Estimates, from a fitted model

Columns: ML-estimated band gap [eV]; ML-estimated ΔH_f [eV per atom]; ML-estimated volume per atom [Å³]; ML-estimated bulk modulus K [gigapascals]; ML-estimated Young's modulus [GPa]
Cu2 Se2 Sr2 Te2 Zn1 is 1.7, -1.1, 24.5, 47.2, 59
K6 S22 Sn4 Ti3 Tl10 is 1.8, -0.9, 26.9, 23.3, 33.2
Fe1 S3 Zr1 is 0.9, -1.3, 19.38, 57, 75
Al1 Eu1 S5 Si1 is 2.3, -1.5, 21.9, 49.4, 64
Zn0.97Ga0.1P0.03S0.9 is 2.9, -1.0, 19.73, 74, 86
Cu2Zn0.95Sr0.05SnSe4 is 1.0, -0.51, 23.2, 60, 64
Bi1 Cl5 Te2 is 1.8, -0.71, 30.7, 16.8, 21.2
InAs0.87P0.13 is 0.47, -0.31, 27.6, 60, 72
HfS1.71Te0.29 is 1.1, -1.7, 24.0, 37.8, 60
Mg0.8Ni0.2O is 4.5, -2.7, 9.26, 163, 293
Li4.1952Tl0.1748Ga0.89Sn0.24Se4 (P-3m1, no. 164) is 2.5, -1.2, 21.3, 31.5, 42.0
Ge1 P2 Se6 is 1.9, -0.20, 26.8, 17.3, 22.9
Nd3 P4 Rb3 S16 is 3.1, -1.3, 25.8, 25.8, 35.1
TiK0.04Tl3.96Se4 is 1.4, -0.66, 29.1, 21.6, 22.0
Co0.9V0.1TiS3 is 0.34, -1.1, 16.88, 70, 95
La0.15Sr1.85FeSbO6 is 2.3, -2.5, 12.71, 161, 185
Hf2 O12 P3 Rb1 is 6.4, -3.1, 14.40, 68, 115
Al0.99Hg0.01Sb0.99Te0.01 is 1.6, -0.25, 29.0, 56, 73
RbIn0.04Al0.96Te2 is 2.4, -1.0, 35.7, 16.6, 23.5
S3 Sn1 Zn1 is 2.3, -0.68, 21.8, 38.3, 49.8
GeS0.11Se0.89 is 1.2, -0.28, 22.7, 36.3, 47.6
Ho1 In1 O3 is 3.7, -2.9, 13.90, 167, 173
SrIn2Se4 is 2.4, -1.1, 28.9, 32.5, 44.9
SiAs0.9P0.1 is 1.5, -0.21, 22.4, 33.1, 60